Estimates for ideal, clean interfaces

According to surrogate r2SCAN+rVV10, LaRu2(100) (Fd-3m)/Co2FeAl(100) (Fm-3m) has an interface separation energy of 4.04 J/m2.
At the surrogate r2SCAN+rVV10 level, Ti(0001) (P63/mmc)/V3Sb(111) (Pm-3n) shows an interface separation energy of 4.29 J/m2.
According to surrogate r2SCAN+rVV10, P4/mmm FePt(100) on R-3m TlSbTe2(11-20) (remark: this method failed a lab check: work of separation) has an interface separation energy of 1.8 J/m2.
At the surrogate r2SCAN+rVV10 level, SrHfO3(101) (Pnma)/BaSnO3(100) (Pm-3m) shows an interface separation energy of 3.11 J/m2.
According to surrogate r2SCAN+rVV10, P4/mbm RbAlF4(100) on I4/mcm BaTe2(101) has an interface separation energy of 0.44 J/m2.
According to surrogate r2SCAN+rVV10, Sr2Sn(001) (Pnma)/Bi2TeO6(110) (Cmce) has an interface separation energy of 2.55 J/m2.
According to surrogate r2SCAN+rVV10, TaGe2(0001) (P6222)/RbHoSe2(0001) (R-3m) (remark: this method failed a lab check: work of separation) has an interface separation energy of 0.33 J/m2.
According to surrogate r2SCAN+rVV10, TaRuSb(110) (F-43m)/GdAlO3(001) (Pnma) has an interface separation energy of 1.61 J/m2.
According to surrogate r2SCAN+rVV10, MgMoN2(10-10) (P63/mmc)/MgBe2N2(0001) (P-3m1) has an interface separation energy of 0.96 J/m2.
At the surrogate r2SCAN+rVV10 level, P63/mmc Co(0001) on P-3m1 BaMg2As2(10-11) (remark: this method failed a lab check: work of separation) shows an interface separation energy of 1.34 J/m2.
According to surrogate r2SCAN+rVV10, Ru(10-10) (P63/mmc)/TiO2(100) (P42/mnm) (remark: this method failed a lab check: work of separation) has an interface separation energy of 1.37 J/m2.
At the surrogate r2SCAN+rVV10 level, the TiN(001)–B-terminated ScB2(0001) interface (remark: this method has passed no lab check, and failed one on pairs that react) shows a work of interfacial separation per unit area of 2.64 J/m2.
According to surrogate r2SCAN+rVV10, the Ir(001)–LaPO4(001) interface (remark: this method failed a lab check: a work of adhesion's change between two substrates) has a work of interfacial separation per unit area of 0.94 J/m2.
According to surrogate r2SCAN+rVV10, Fm-3m Al(111) on Pm-3m AuZn(111) has an interface separation energy of 2.24 J/m2.
At the surrogate r2SCAN+rVV10 level, Sr(0001) (P63/mmc)/SiO2(101) (P41212) (remark: this method failed a lab check: work of separation) shows an interface separation energy of 2.92 J/m2.
At the surrogate r2SCAN+rVV10 level, Ca2AsI(10-11) (R-3m)/Ca2PI(0001) (R-3m) shows an interface separation energy of 0.34 J/m2.
According to surrogate r2SCAN+rVV10, Y5Ge3(10-10) (P63/mcm)/HfB2(10-11) (P6/mmm) has an interface separation energy of 3.23 J/m2.
At the surrogate r2SCAN+rVV10 level, ZrTe(10-11) (P-6m2)/CaNb2O4(010) (Pbcm) (remark: this method failed a lab check: work of separation) shows an interface separation energy of 0.9 J/m2.
According to surrogate r2SCAN+rVV10, TiN(100) (Fm-3m)/ZrMo2(110) (Fd-3m) has an interface separation energy of 3.08 J/m2.
According to surrogate r2SCAN+rVV10, Rh(110) (Fm-3m)/PrHg(110) (Pm-3m) has an interface separation energy of 4.11 J/m2.
According to surrogate r2SCAN+rVV10, ZrRu(111) (Pm-3m)/BaS3(100) (P-421m) (remark: this method failed a lab check: work of separation) has an interface separation energy of 3.15 J/m2.
According to surrogate r2SCAN+rVV10, PtCoO2(01-12) (R-3m)/Ag2SeO4(011) (Fddd) (remark: this method failed a lab check: work of separation) has an interface separation energy of 1.16 J/m2.
According to surrogate r2SCAN+rVV10, Sn(100) on NbC(110) (rock salt structure) (remark: this method has passed no lab check, and failed one on pairs that react) has a work of interfacial separation per unit area of 2.27 J/m2.
According to surrogate r2SCAN+rVV10, NbSi2(0001) (P6222)/Na(100) (Im-3m) has an interface separation energy of 1.1 J/m2.
At the surrogate r2SCAN+rVV10 level, Co(0001) on Ti-ended Ti3AlC2(0001) (312 MAX structure) (remark: this method has passed no lab check, and failed one on pairs that react) shows a work of interfacial separation per unit area of 4.84 J/m2.
According to surrogate r2SCAN+rVV10, Im-3m W(100) on Pm-3m ScAl3(100) has an interface separation energy of 4.53 J/m2.
At the surrogate r2SCAN+rVV10 level, CoPt(001) (P4/mmm)/HfW2(100) (Fd-3m) shows an interface separation energy of 5.56 J/m2.
At the surrogate r2SCAN+rVV10 level, MgBr2(0001) (P-3m1)/SiO2(101) (P41212) shows an interface separation energy of 0.67 J/m2.
According to surrogate r2SCAN+rVV10, BaNbO3(110) (Pm-3m)/Zn(0001) (P63/mmc) has an interface separation energy of 0.74 J/m2.
At the surrogate r2SCAN+rVV10 level, VH2(111) (Fm-3m)/TiC(100) (Fm-3m) shows an interface separation energy of 2.35 J/m2.
According to surrogate r2SCAN+rVV10, YAg(111) (Pm-3m)/C(111) (Fd-3m) (remark: this method failed a lab check: work of separation) has an interface separation energy of 3.61 J/m2.
At the surrogate r2SCAN+rVV10 level, P4/mmm PdHg(101) on C2/m Nb6C5(11-1) shows an interface separation energy of 2.64 J/m2.